Machine-learning estimates for materials that may not exist (not simulated directly)

orthorhombic BaSrPN (Cmcm, orthorhombic), at 300 K; ML-r²SCAN+rVV10; κ_L (isotopically pure) 2.2 W m⁻¹ K⁻¹
monoclinic MnPtAsS6 (C2/c, monoclinic), at 300 K; ML-r²SCAN+U; κ_L (isotopically pure) 9 W m⁻¹ K⁻¹
trigonal Bi4HgSe7 (P-3m1, trigonal), at 300 K; ML-r²SCAN+rVV10; κ_L (isotopically pure) 1.2 W m⁻¹ K⁻¹
verbeekite (PdSe2); ML-r²SCAN; isotropic average of the lattice thermal conductivity tensor at 300 K without isotopic disorder (phonon Boltzmann equation, r2SCAN meta-GGA) 10 W m⁻¹ K⁻¹
orthorhombic SrMn2O3 (Immm, orthorhombic), at 300 K; ML-r²SCAN+U; κ_L (isotopically pure) 5 W m⁻¹ K⁻¹
tetragonal Li2CdGeSe4 (I-4, tetragonal); ML-r²SCAN+rVV10; isotropic average of the lattice thermal conductivity tensor at 300 K without isotopic disorder (phonon Boltzmann equation, r2SCAN meta-GGA) 4 W m⁻¹ K⁻¹
C16H18OS (P4/mcc), at 300 K; ML-r²SCAN; κ_L (isotopically pure) 1.7 W m⁻¹ K⁻¹
orthorhombic BaBe2(BO3)2 (Fddd, orthorhombic), at 300 K; ML-r²SCAN; κ_L (isotopically pure) 4 W m⁻¹ K⁻¹
rhombohedral K2Ba2Be2Zn8Si2O17 (R-3, rhombohedral), at 300 K; ML-r²SCAN; κ_L (isotopically pure) 2.0 W m⁻¹ K⁻¹
tetragonal Tl2Sr2Pb2Fe3Ge4S16 (I-42d, tetragonal), temperature: 300; ML-r²SCAN; isotropic average of the lattice thermal conductivity tensor at 300 K without isotopic disorder (phonon Boltzmann equation, r2SCAN meta-GGA) 0.4 W m⁻¹ K⁻¹
trigonal GePdPoO6 (P-31c, trigonal), at 300 K; ML-r²SCAN; κ_L (isotopically pure) 8 W m⁻¹ K⁻¹
Sr2Zn3O5 (Amm2), temperature: 300; ML-r²SCAN; isotropic average of the lattice thermal conductivity tensor at 300 K without isotopic disorder (phonon Boltzmann equation, r2SCAN meta-GGA) 4 W m⁻¹ K⁻¹
C17H15N7O (P-1), at 300 K; ML-r²SCAN; κ_L (isotopically pure) 1.6 W m⁻¹ K⁻¹
triclinic BiNb2O7 (P1, triclinic); ML-r²SCAN+rVV10; isotropic average of the lattice thermal conductivity tensor at 300 K without isotopic disorder (phonon Boltzmann equation, r2SCAN meta-GGA) 2.9 W m⁻¹ K⁻¹
hexagonal Li8ZrO6 (P6_3cm, hexagonal); ML-r²SCAN; isotropic average of the lattice thermal conductivity tensor at 300 K without isotopic disorder (phonon Boltzmann equation, r2SCAN meta-GGA) 5 W m⁻¹ K⁻¹
ThSiS4 (P21/c), at 300 K; ML-r²SCAN+rVV10; κ_L (isotopically pure) 1.8 W m⁻¹ K⁻¹
orthorhombic La2FeVO7 (Imma, orthorhombic), at 300 K; ML-r²SCAN; κ_L (isotopically pure) 2.0 W m⁻¹ K⁻¹
cubic BaSrMgWO6 (F-43m, cubic), at 300 K; ML-r²SCAN+U; κ_L (isotopically pure) 3.0 W m⁻¹ K⁻¹
monoclinic MgCd2S3 (Cc, monoclinic); ML-r²SCAN; isotropic average of the lattice thermal conductivity tensor at 300 K without isotopic disorder (phonon Boltzmann equation, r2SCAN meta-GGA) 6 W m⁻¹ K⁻¹
monoclinic Sr3CaPa2P6 (C2/m, monoclinic), at 300 K; ML-r²SCAN+rVV10; κ_L (isotopically pure) 7 W m⁻¹ K⁻¹
tetragonal CoNbF6 (I4/m, tetragonal), at 300 K; ML-r²SCAN+U; κ_L (isotopically pure) 2.8 W m⁻¹ K⁻¹
orthorhombic RbLiThTi2O7 (Cmcm, orthorhombic), at 300 K; ML-r²SCAN; κ_L (isotopically pure) 4 W m⁻¹ K⁻¹
monoclinic Cd5Te4S (Cm, monoclinic); ML-r²SCAN; isotropic average of the lattice thermal conductivity tensor at 300 K without isotopic disorder (phonon Boltzmann equation, r2SCAN meta-GGA) 3.2 W m⁻¹ K⁻¹
trigonal BaNb2O6 (P-31m, trigonal); ML-r²SCAN; isotropic average of the lattice thermal conductivity tensor at 300 K without isotopic disorder (phonon Boltzmann equation, r2SCAN meta-GGA) 2.7 W m⁻¹ K⁻¹
tetragonal Cd2SnS4 (I-42m, tetragonal); ML-r²SCAN; isotropic average of the lattice thermal conductivity tensor at 300 K without isotopic disorder (phonon Boltzmann equation, r2SCAN meta-GGA) 4 W m⁻¹ K⁻¹
monoclinic K2SeCl8 (C2/m, monoclinic), at 300 K; ML-r²SCAN+rVV10; κ_L (isotopically pure) 0.6 W m⁻¹ K⁻¹
monoclinic CsAl2Ga3S7 (P2, monoclinic), temperature: 300; ML-r²SCAN+rVV10; isotropic average of the lattice thermal conductivity tensor at 300 K without isotopic disorder (phonon Boltzmann equation, r2SCAN meta-GGA) 1.9 W m⁻¹ K⁻¹
cubic ScIrTe (F-43m, cubic); ML-r²SCAN+rVV10; isotropic average of the lattice thermal conductivity tensor at 300 K without isotopic disorder (phonon Boltzmann equation, r2SCAN meta-GGA) 13 W m⁻¹ K⁻¹
tetragonal CeNbO4, at 300 K; ML-r²SCAN+U; κ_L (isotopically pure) 2.7 W m⁻¹ K⁻¹
TiSb(PO4)3 (Pm), at 300 K; ML-r²SCAN+U; κ_L (isotopically pure) 2.0 W m⁻¹ K⁻¹
monoclinic Zn6Te3Se2S (C2/c, monoclinic), at 300 K; ML-r²SCAN; κ_L (isotopically pure) 8 W m⁻¹ K⁻¹
orthorhombic NaRhSiO4 (Pmmn, orthorhombic); ML-r²SCAN; isotropic average of the lattice thermal conductivity tensor at 300 K without isotopic disorder (phonon Boltzmann equation, r2SCAN meta-GGA) 14 W m⁻¹ K⁻¹